Estimates for ideal, clean interfaces

Calculations on the BaCu2O2(001)/NaYS2(10-14) interface with surrogate r2SCAN+rVV10 yield an ideal work of separation (W_sep) of 1.53 J/m2.